Neural-network predictions for real and hypothetical materials.

| Formula | Symmetry | System | Theory | Remark | Result |
|---|---|---|---|---|---|
| Sr3Cu2Sn4Ge | P4mm | - | ML-r2SCAN | - | predicted band gap 0.00 eV |
| tetragonal CuMgNiPtSe4 | #129 | - | ML-r2SCAN+rVV10 | - | predicted band gap 0.00 eV |
| Fm-3m RbH(100) on I-42d CuAlSe2(110) | - | - | ML-r2SCAN+rVV10 | this method failed a lab check | work of separation 0.42 J/m² |
| V (110)/La2SiO5 (−101) interface | - | - | ML-r2SCAN+rVV10 | this method failed a lab check | work of separation 1.72 J/m² |
| NbAs (001)/Ga5B3 (112) [I4/mcm] junction, lattice match 2 | - | - | ML-r2SCAN+rVV10 | this method failed a lab check | work of separation 3.48 J/m² |
| cubic Cr3Mn3C | #227 | - | ML-r2SCAN | - | plasma frequency 1.36 eV |
| orthorhombic Ta5Pd7 | #65 | (010) face | ML-RPBE | - | surface energy 1.62 J/m² |
| cubic ScGa2 | #227 | (331) face | ML-r2SCAN | - | work function 3.93 eV |
| orthorhombic Be2VGaPN5 | #57 | - | ML-HSE06 | - | predicted band gap 1.75 eV |
| PtTe/1L-BiOCl | - | - | ML-r2SCAN+rVV10 | - | unrelaxed work of separation 0.23 J/m² |
| amorphous SiO2/HfO2 gate stack with 50% Ta–50% B oxide dipole layer | - | - | ML-r2SCAN | a learned potential made the glass; this method failed a lab check; the HfO2 is largely crystalline | threshold shift -0.217 V |
| Y3AlS6 | Cmc21 | - | ML-r2SCAN | - | hole mass 1.00 m_e |